the TiAl/Si (001) contact was studied in ML-r2SCAN, where its interface energy per unit area equals 0.36 J/m^2.

Within ML-r2SCAN, the TiNi₂Ga/AlGaAs₂ (001) contact is found to have an interface energy per unit area of 0.84 J/m^2.

Within ML-r2SCAN, the MoNi₃/BP (110) contact is found to have an interface energy per unit area of 1.48 J/m^2.

Within ML-r2SCAN, the ErSi/AlGaN₂ (0001̄) contact is found to have an interface energy per unit area of 0.48 J/m^2.

Within ML-r2SCAN, the TaNi₂Ga/CdZnTe₂ (110) contact is found to have an interface energy per unit area of 0.96 J/m^2.

the Cr/Si (001) contact, with interfacial Ge was studied in ML-r2SCAN, where its interface energy per unit area equals 1.11 J/m^2.

Within ML-r2SCAN, the YRh₂/AlN (0001) contact is found to have an interface energy per unit area of 1.64 J/m^2.

Within ML-r2SCAN, the Ta₃B₄/ZnO (0001̄) contact is found to have an interface energy per unit area of -0.53 J/m^2.

TiOs on Si(001) was studied in ML-r2SCAN, where its interface energy per unit area equals 1.21 J/m^2.

Within ML-r2SCAN, the Sc₅Pb₃/ZnSe (001) contact is found to have an interface energy per unit area of -1.11 J/m^2.

Within ML-r2SCAN, the Hf₅Ge₃/c-BN (110) contact is found to have an interface energy per unit area of 3.02 J/m^2.

the HfPt₃/AlSb (001) contact was studied in ML-r2SCAN, where its interface energy per unit area equals 0.49 J/m^2.

the Re₂P/InGaAs₂ (110) contact was studied in ML-r2SCAN, where its interface energy per unit area equals 1.45 J/m^2.

Within ML-r2SCAN, the HfRh/InGaP₂ (110) contact is found to have an interface energy per unit area of 0.16 J/m^2.

the PtGa₂/F-terminated diamond (001) contact was studied in ML-r2SCAN, where its interface energy per unit area equals -3.06 J/m^2.

Ni2P on AlGaN2(000-1) was studied in ML-r2SCAN, where its interface energy per unit area equals 1.68 J/m^2.

the Zn/GaN (0001) contact was studied in ML-r2SCAN, where its interface energy per unit area equals 1.11 J/m^2.

Within ML-r2SCAN, the Ti₂Pd/AlGaAs₂ (001) contact is found to have an interface energy per unit area of 0.29 J/m^2.

the GdSi/AlGaSb₂ (110) contact was studied in ML-r2SCAN, where its interface energy per unit area equals 0.17 J/m^2.

the Rh/3C-SiC (110) contact was studied in ML-r2SCAN, where its interface energy per unit area equals 0.71 J/m^2.

Within ML-r2SCAN, the Sc₃In/Si (001) contact, with interfacial Ge is found to have an interface energy per unit area of -0.74 J/m^2.

the IrGa/InP (110) contact was studied in ML-r2SCAN, where its interface energy per unit area equals 0.66 J/m^2.

the HfSi/AlN (0001̄) contact was studied in ML-r2SCAN, where its interface energy per unit area equals 2.31 J/m^2.

the La₃In/AlN (0001) contact was studied in ML-r2SCAN, where its interface energy per unit area equals 1.11 J/m^2.